glassy Sn0.59Al0.27Si0.14O1.865 was studied in ML-r2SCAN (remark: a learned potential made the glass), where its static relative permittivity equals 11.7. Within ML-r2SCAN, amorphous Nb85Hf11Ge4 oxide (remark: a learned potential made the glass) is found to have a static relative permittivity of 21.7. Within ML-r2SCAN, glassy Si0.37Na0.37Ge0.26O1.445 (remark: a learned potential made the glass) is found to have a static relative permittivity of 6.25. Within ML-r2SCAN, glassy Si0.52Mg0.25Ge0.23O1.75 (remark: a learned potential made the glass) is found to have a static relative permittivity of 5.96. Within ML-r2SCAN, glassy Co0.14Si0.49C0.37 (2.301 g/cm3) (remark: a learned potential made the glass) is found to have a static relative permittivity of 14.1. Within ML-r2SCAN, glassy Zr0.71Te0.12Ti0.1In0.07O1.965 (remark: a learned potential made the glass) is found to have a static relative permittivity of 22.3. Within ML-r2SCAN, glassy Hf0.57Ba0.26Al0.17O1.655 (remark: a learned potential made the glass) is found to have a static relative permittivity of 15.1. Within ML-r2SCAN, glassy Si–N (66 at.% Si and 34 at.% N, 2.403 g/cm3) (remark: a learned potential made the glass) is found to have a static relative permittivity of 12.6. glassy Si–B (39 at.% Si and 61 at.% B, 1.983 g/cm3) was studied in ML-r2SCAN (remark: a learned potential made the glass), where its static relative permittivity equals 17.2. Within ML-r2SCAN, glassy SiPOxNy (Si:P = 53:47, O:N = 93:7) (remark: a learned potential made the glass) is found to have a static relative permittivity of 4.46. Within ML-r2SCAN, glassy Hf0.41Zr0.41Ge0.18O2 (remark: a learned potential made the glass) is found to have a static relative permittivity of 18.5. amorphous Ta80Y13Ti7 oxide was studied in ML-r2SCAN (remark: a learned potential made the glass), where its static relative permittivity equals 19.2. glassy HfGeTaOxNy (Hf:Ge:Ta = 75:14:11, O:N = 78:22) was studied in ML-r2SCAN (remark: a learned potential made the glass), where its static relative permittivity equals 20.0. glassy Al0.56Ca0.44O1.28 was studied in ML-r2SCAN (remark: a learned potential made the glass), where its static relative permittivity equals 10.3. glassy In0.36Si0.33Ga0.31O1.665 was studied in ML-r2SCAN (remark: a learned potential made the glass), where its static relative permittivity equals 9.9. glassy ZrSiHfOxNy (Zr:Si:Hf = 45:41:14, O:N = 61:39) was studied in ML-r2SCAN (remark: a learned potential made the glass), where its static relative permittivity equals 17.2. Within ML-r2SCAN, amorphous Hf47Al30Si23 oxide (remark: a learned potential made the glass) is found to have a static relative permittivity of 11.6. Within ML-r2SCAN, amorphous Mo66Sr24Zr10 oxide (remark: a learned potential made the glass) is found to have a static relative permittivity of 12.6. Within ML-r2SCAN, glassy Zn0.55W0.29Si0.16O1.74 (remark: a learned potential made the glass) is found to have a static relative permittivity of 10.2. Within ML-r2SCAN, glassy Hf0.53Zr0.29La0.18O1.91 (remark: a learned potential made the glass) is found to have a static relative permittivity of 21.7. Within ML-r2SCAN, amorphous Ti87Nb13 oxide (remark: a learned potential made the glass) is found to have a static relative permittivity of 31.9. glassy Ta0.6Pb0.21Zr0.19O2.09 was studied in ML-r2SCAN (remark: a learned potential made the glass), where its static relative permittivity equals 20.6. glassy Si0.58Nb0.42O2.21 was studied in ML-r2SCAN (remark: a learned potential made the glass), where its static relative permittivity equals 8.1. amorphous N59Si41 oxide was studied in ML-r2SCAN (remark: a learned potential made the glass), where its static relative permittivity equals 5.67. Within ML-r2SCAN, glassy B0.55Al0.42Li0.03O1.47 (remark: a learned potential made the glass) is found to have a static relative permittivity of 5.47. amorphous Sn58Zn28Ta14 oxide was studied in ML-r2SCAN (remark: a learned potential made the glass), where its static relative permittivity equals 15.5. amorphous Si80Ni20 oxide was studied in ML-r2SCAN (remark: a learned potential made the glass), where its static relative permittivity equals 4.48. amorphous Hf90Cu10 oxide was studied in ML-r2SCAN (remark: a learned potential made the glass), where its static relative permittivity equals 19.3. amorphous Si90B10 oxynitride with 35% N was studied in ML-r2SCAN (remark: a learned potential made the glass), where its static relative permittivity equals 5.12. Within ML-r2SCAN, glassy In0.21Ge0.36Sb0.43 (remark: a learned potential made the glass) is found to have a static relative permittivity of 31.5. glassy Al0.51In0.3Ga0.19O1.5 was studied in ML-r2SCAN (remark: a learned potential made the glass), where its static relative permittivity equals 11.1. glassy Ge0.31Te0.14Se0.55 was studied in ML-r2SCAN (remark: a learned potential made the glass), where its static relative permittivity equals 10.3.